Machine-learning estimates for materials that may not exist.

Task: estimate the ML-r2SCAN+rVV10 result for AgMg2InTe4 [I-42m, #121].
Answer: total (electronic + ionic) dielectric constant 8.9